# Output of a DFT surrogate for known or invented materials (not simulated directly)

Q: What does ML-DFT (r2SCAN) give for triclinic NaGe2AuBr3Cl3 (space group P-1)?
A: The bulk modulus is 8.0 GPa.

Task: estimate the ML-r2SCAN+U result for triclinic NiCu7Cs2OF15 (space group P-1) (remark: without LO-TO splitting).
Answer: highest zone-center phonon frequency 584 cm⁻¹

Task: estimate the ML-r2SCAN+U result for cubic MnBa2TeO6 (space group Fm-3m).
Answer: mean electron effective mass 0.36 electron masses

Q: What does ML-DFT (r2SCAN) give for amorphous In0.42Sn0.36Si0.12Mg0.1O1.69 (remark: a learned potential made the glass)?
A: The static dielectric constant is 13.7.

Q: What does ML-DFT (r2SCAN) give for trigonal BiGdLiH (space group P3m1)?
A: The estimated band gap is 0.97 eV.

Q: What does ML-DFT (r2SCAN) give for orthorhombic SnCe2S5 (space group Pbam)?
A: The formation energy is -1.71 eV per atom.

Task: estimate the ML model of a learned potential result for amorphous aluminum silicon oxynitride (Si/(Al+Si) = 0.42, N/(N+O) = 0.05).
Answer: density 2.63 g/cm³

Task: estimate the ML-r2SCAN+rVV10 result for orthorhombic Sn2LaS4 (space group Cmcm).
Answer: plasma frequency 2.33 eV

Q: What does ML-r2SCAN+rVV10 with HSE06 band edges give for a vacant Tl site (Va_Tl) in orthorhombic TlGeSe3 (space group Aea2) (defect formation energy minimized over growth conditions) (remark: further charges may be stable)?
A: The formation energy with Fermi level in mid gap is 0.20 eV.

Q: What does ML-DFT (r2SCAN) give for amorphous Sn0.41Zn0.32Ga0.27O1.54 (remark: a learned potential made the glass)?
A: The static dielectric constant is 13.8.

Task: estimate the ML-hybrid DFT (HSE06) result for monoclinic FeTl2AsO4 (space group P21/c).
Answer: estimated band gap 2.71 eV

Q: What does an ML model of a learned potential give for amorphous Ge29Si10Ga5Te24S32?
A: The density is 3.87 g/cm³.